Estimates, from a fitted model

For each compound: ML-estimated heat of formation [eV atom⁻¹]; ML-estimated highest phonon frequency [THz]; ML-estimated average atomic volume [Å³]; ML-estimated Debye temperature [kelvins]
Ni4O11: -0.50, 26, 9.75, 520
C0.75Te0.25O2: -1.17, 53, 13.07, 280
Sm2Ta6As2S3: -1.02, 11, 18.91, 280
BGa: 0.01, 23, 11.80, 520
RbBrCl6: -0.65, 12, 29.7, 140
KLuO2: -3.08, 15, 15.29, 390
AgBrO2F2: -0.55, 22, 15.73, 170
CaGeSbF11: -2.81, 23, 14.62, 280
Pr2SbO2: -2.81, 13, 21.7, 250
Hf2Mg2Al2Se9: -1.38, 11, 24.0, 240
TlCu4Se4: -0.21, 6.8, 20.5, 180
Eu2Mg17: -0.08, 8.8, 25.5, 330
SnOs: 0.06, 7.0, 19.10, 260
TaCo2B4: -0.51, 26, 8.55, 670
RbScNbBrO7: -2.09, 27, 16.38, 290
NNaSr: -0.38, 11, 18.84, 350
SnAg2: -0.03, 4.5, 19.42, 190
Ti23N6: -0.86, 18, 14.44, 510
HZr2As3O12: -2.22, 41, 14.18, 410
SrTl3GaF8: -2.67, 15, 17.33, 210
MnCoAgO5: -1.13, 24, 11.84, 310
TlBr5O14: -0.08, 27, 15.86, 200
Mn2O: -1.16, 14, 11.64, 440
NI3: 0.35, 24, 36.8, 100
Tl(AgTe)2: -0.16, 4.4, 27.3, 110
Mg4Zr3Br20: -1.70, 8.9, 29.6, 160
Ba2NCl: -1.63, 10, 27.5, 200
K2Se2: -1.10, 7.4, 35.3, 190
FeBi25Se39: -0.30, 5.3, 28.0, 170
Ba6Se5S (space group C2/m): -2.34, 5.1, 35.2, 210
In1.41Ga0.59O3: -2.02, 20, 12.06, 460
BaCuS2: -1.33, 11, 22.9, 270